Hg in Co at 900 K by ML-r2SCAN meta-GGA → ΔG_seg (bulk → GB) -0.69 eV
F solute in Ag at 400 K by ML-r2SCAN meta-GGA → ΔG_seg (bulk → GB) -0.66 eV
Te in Pt at 900 K by ML-r2SCAN meta-GGA → ΔG_seg (bulk → GB) -0.70 eV
In solute in Ag at 850 K by ML-r2SCAN meta-GGA → ΔG_seg (bulk → GB) -0.11 eV
O in Al at 750 K by ML-r2SCAN meta-GGA → ΔG_seg (bulk → GB) -0.30 eV
Mn solute in Ag at 600 K by ML-r2SCAN meta-GGA → ΔG_seg (bulk → GB) -0.01 eV
Cd in Rh at 550 K by ML-r2SCAN meta-GGA → ΔG_seg (bulk → GB) -0.60 eV
Cd in Al at 850 K by ML-r2SCAN meta-GGA → ΔG_seg (bulk → GB) -0.37 eV
Mg solute in Al at 550 K by ML-r2SCAN meta-GGA → ΔG_seg (bulk → GB) -0.32 eV
P solute in Ir at 400 K by ML-r2SCAN meta-GGA → ΔG_seg (bulk → GB) -1.80 eV
P solute in Al at 500 K by ML-r2SCAN meta-GGA → ΔG_seg (bulk → GB) -0.60 eV
Te solute in Mo at 600 K by ML-r2SCAN meta-GGA → ΔG_seg (bulk → GB) -1.36 eV
N solute in Ti at 600 K by ML-r2SCAN meta-GGA → ΔG_seg (bulk → GB) -0.06 eV
manganese in hexagonal close-packed cobalt at 600 K by ML-r2SCAN meta-GGA → ΔG_seg (bulk → GB) -0.22 eV
Hg solute in Ag at 600 K by ML-r2SCAN meta-GGA → ΔG_seg (bulk → GB) -0.13 eV
F solute in Au at 700 K by ML-r2SCAN meta-GGA → ΔG_seg (bulk → GB) -0.44 eV
Te in Ta at 450 K by ML-r2SCAN meta-GGA → ΔG_seg (bulk → GB) -0.97 eV
H solute in W at 500 K by ML-r2SCAN meta-GGA → ΔG_seg (bulk → GB) -1.45 eV
Sr solute in Pd at 500 K by ML-r2SCAN meta-GGA → ΔG_seg (bulk → GB) -1.11 eV
H in Rh at 400 K by ML-r2SCAN meta-GGA → ΔG_seg (bulk → GB) -0.41 eV
Ca solute in Pt at 450 K by ML-r2SCAN meta-GGA → ΔG_seg (bulk → GB) -0.89 eV
Mo solute in Co at 850 K by ML-r2SCAN meta-GGA → ΔG_seg (bulk → GB) -0.27 eV
Y solute in Ag at 500 K by ML-r2SCAN meta-GGA → ΔG_seg (bulk → GB) -0.43 eV
Br solute in Cu at 700 K by ML-r2SCAN meta-GGA → ΔG_seg (bulk → GB) -1.12 eV
Fe solute in Ag at 850 K by ML-r2SCAN meta-GGA → ΔG_seg (bulk → GB) -0.10 eV
K solute in Ag at 800 K by ML-r2SCAN meta-GGA → ΔG_seg (bulk → GB) -0.79 eV
F solute in Cu at 400 K by ML-r2SCAN meta-GGA → ΔG_seg (bulk → GB) -1.01 eV
Rh in Co at 700 K by ML-r2SCAN meta-GGA → ΔG_seg (bulk → GB) -0.23 eV
C solute in Ru at 600 K by ML-r2SCAN meta-GGA → ΔG_seg (bulk → GB) -1.07 eV
Na solute in Ti at 650 K by ML-r2SCAN meta-GGA → ΔG_seg (bulk → GB) -0.26 eV
Au solute in Ni at 550 K by ML-r2SCAN meta-GGA → ΔG_seg (bulk → GB) -0.61 eV